Compound, Symmetry, Case, Theory, Remark, Defect formation energy at the valence band maximum (q = +2) [eV]
gamma-Ca2GeO4, -, "calcium interstitial, optimal growth conditions for forming the defect", ML-r²SCAN with HSE06 band edges, further charges may be stable, -4.2
CaAsP, Cc, "antisite phosphorus on the calcium sublattice, optimal growth conditions for forming the defect", ML-r²SCAN+rVV10 with HSE06 band edges, further charges may be stable, 1.6
SrGe2O5, Cmce, "substitutional nitrogen on the oxygen site, optimal growth conditions for forming the defect", ML-r²SCAN with HSE06 band edges, further charges may be stable, 0.8
La3O3(BO3), P-3, "interstitial La, in the growth that favours it most", ML-r²SCAN with HSE06 band edges, further charges may be stable, -3.4